Estimates, from a fitted model

compound | ML-estimated m_e* [m₀]
Gd3NbO7: 1.76
Ca0.805Sr0.345In1.7Si0.15O4: 0.334
Zn1.035Ga0.115In1.7Sn0.15O4 [Fd-3m]: 0.239
In0.84Se0.05Te0.95: 0.232
Sr0.93La0.07SnO3: 0.373
CoSb2.99Te0.01: 0.52
NaSmO2: 0.472
K3SmI6: 2.26
Sc0.2Cd1.45In0.9Sn0.45O4: 0.225
Cd1.45Pr1.1Ir0.36Ru0.09O4: 8.3
Hg0.9H0.1Br: 0.358
Cs3N [Fm-3m]: 0.383
LiSe: 0.440
CsLi2NO4: 2.44
KMn2AgSe3: 0.85
ClSbTe [P63mc]: 0.243
Cd1.15Al0.136In1.564Sn0.15O4: 0.228
CuGa5S8: 0.271
In5Ag4AsSe11: 0.171
Ga1.84In0.16Te3 [F-43m]: 0.76
antimony monoiodide (SbI): 0.221
Er2MgS4: 0.52
lead(IV) bromide (PbBr4): 0.90
Cr2Ag5PSe8: 0.63